formula; symmetry; method; remark; result
(110)-oriented monazite-type neodymium arsenate surface; -; ML-r²SCAN+rVV10; -; surface energy σ 0.9 J/m2
monolayer ZrNCl on Cu3Au(111); -; ML-r²SCAN+rVV10 with HSE06 band edges; this method failed a lab check; n-type SBH 0.2 eV
La4NiTe4; P-43m; ML-r²SCAN+D4; -; estimated band gap 0.0 eV
ZnTe/Ga0.4375Al0.5625Sb heterojunction, pseudomorphic on GaSb(001); -; ML-HSE06 + SOC; this method failed a lab check; barrier height for electrons going from the first layer to the second layer -0.2 eV